Surrogate-model predictions for known or invented materials (not first-principles results):

We ran ML-HSE06 on MnMgS2 (P3m1) and found that its electronic permittivity is 4.3.
When the (110) surface of MgRu2O5 (C2/m) is calculated with ML-r2SCAN, the work function is 4.9 eV.